# Approximate values from a learned model for materials that may not exist

GeCl2 (space group P63mc)
functional: ML-r2SCAN+rVV10 and r2SCAN
frequency of the strongest IR mode: 73 cm-1

Lu2Al3B4O13 (space group P-1)
functional: ML-DFT (r2SCAN)
frequency of the strongest IR mode: 1336 cm-1

TiNO4 (space group P2/c)
functional: ML-r2SCAN+U and HSE06
frequency of the strongest IR mode: 1203 cm-1

KLi5Nb4Bi2O12 (space group Cc)
functional: ML-DFT (r2SCAN)
frequency of the strongest IR mode: 534 cm-1

GaIn3LiNa3O8 (space group P1)
functional: ML-DFT (r2SCAN)
frequency of the strongest IR mode: 362 cm-1

melilite-type Be2Sm2GeO7
functional: ML-DFT (r2SCAN)
frequency of the strongest IR mode: 727 cm-1

Zn2Zr6Na3Ba5F41 (space group P-1)
functional: ML-DFT (r2SCAN)
frequency of the strongest IR mode: 433 cm-1

CoCr3O8 (space group C2/m)
functional: ML-r2SCAN+U and HSE06
frequency of the strongest IR mode: 717 cm-1